Learned estimates of DFT results for possibly hypothetical materials (not simulated directly)

We ran ML-HSE06 on Zn incorporated on the O sublattice in ordered Sr0.2Ca0.8O (space group C2/m, No. 12) (remark: further charges may be stable) and found that its transition level above valence band (+1/0) is 3.42 eV.
When the H interstitial in NaTiBiSeO6 (space group Pca21, No. 29) is calculated with ML-DD-RSH-CAM (remark: further charges may be stable), the transition level above valence band (+1/0) is 3.41 eV.
We ran ML-r2SCAN with HSE06 band edges on Eu incorporated on the Li sublattice in β-LiAsSe2 (remark: further charges may be stable) and found that its transition level above valence band (+1/0) is 1.24 eV.
We ran ML-r2SCAN+rVV10 with HSE06 band edges on O vacancy in SbOF3 (space group P21/c) (remark: further charges may be stable) and found that its transition level above valence band (+1/0) is 2.31 eV.